P-4m2 InGaSb2(100) [zincblende (110)] on P-4m2 AlInP2(112) [zincblende (110)] | ML-r²SCAN+rVV10 with HSE06 band edges | E_v(film) - E_v(substrate) 1.0 eV
Ba3Ni8ScO16 (Pm) | ML-r2SCAN | estimated band-gap energy 0.1 eV
Ba4Hf3O10 (I4/mmm) | ML-r2SCAN | ε_∞ (r2SCAN) 4.2
AlIr (I41/amd), (213) face | ML-r2SCAN | surface formation energy 2.2 J m-2
crystalline Ni3W gate electrode on amorphous ZrO2 | ML-r2SCAN (remark: a learned potential made the glass) | work per unit area to separate the interface without relaxation 2.5 J m-2
amorphous Ge39As15P14Se32 | ML-r2SCAN (remark: a learned potential made the glass) | ε(0) 18
KYHgSe3 (Cmcm) | ML-r²SCAN+rVV10 | m_h* 0.8 m0
Ag2MgGeS4 (Pc), pair of Ag_Ge and Ge_Ag antisite defects, charge: 0 | ML-r²SCAN+rVV10 | swap energy ΔE_swap for two nearby atoms 2.6 eV
WF6 (Im-3m) | ML-r²SCAN+rVV10 | m_e* 12 m0
CaF2-type NiSi2(111)/monoclinic Cu2GeSe3(010) interface | ML-r²SCAN+rVV10 with HSE06 band edges (remark: this method failed a lab check) | E_c − E_F at the interface 0.0 eV
In11Se16 (P-4m2) | ML-r²SCAN+rVV10 | plasma frequency 2.0 eV
BaCu2HfS4 (I222), (031) face | ML-r2SCAN | surface formation energy 0.3 J m-2
junction between GaSb0.375As0.625 and CdS (substrate: Al0.0625Ga0.9375Sb(001)) | ML-HSE06 with spin–orbit coupling (remark: this method failed a lab check) | E_v(first layer) - E_v(second layer) 1.6 eV
Al0.52Y0.48OxNy glass (N/(N+O) = 0.34) | ML-r2SCAN (remark: a learned potential made the glass) | ε(0) 15
La2Mn2BiAsRhO11 (P-1) | ML-r²SCAN, quasi-harmonic to first order | mean linear thermal expansion coefficient at 300 K from r2SCAN 8 ×10⁻⁶ K⁻¹
Sn (I4/mmm), dilute limit of Sc doping | ML-r2SCAN | solution energy referenced to the solute's elemental chemical potential -0.7 eV
Ti3N4 (P63/m), Nb-for-Ti substitution, optimal growth conditions for forming the defect | ML-r²SCAN with HSE06 band edges (remark: further charges may be stable) | formation energy with the Fermi level at midgap 0.0 eV
Ba5La5Tl6 (P63/mcm) | ML-r2SCAN | estimated band-gap energy 0.0 eV
Ca2TaN3 (C2/c), (110) face, from the bulk band edges | ML-HSE06 | ionization potential (IP) 3.1 eV
CdGa4As4Se (R3m), Ga-on-Cd antisite | ML-HSE06 (remark: further charges may be stable) | E(+1/0) - E_VBM 1.1 eV
cubic SiC2N4(100) covered by rhombohedral BaGeF6(01-12), coincidence cell 2 | ML-r²SCAN+rVV10 with HSE06 band edges | E_v(film) - E_v(substrate) -3.4 eV
Al2Te5 (C2/c) | ML-G0W0 with spin-orbit coupling | estimated band-gap energy 1.7 eV
K6Mg2(CO3)4(SO4) (Fd-3) | ML-HSE06 | estimated band-gap energy 6.4 eV
Ge4SO3 (P63), migration of the Ge vacancy, ion charge: 2, path: the easiest | ML-r²SCAN+rVV10 on a learned potential's paths | activation energy for migration 0.7 eV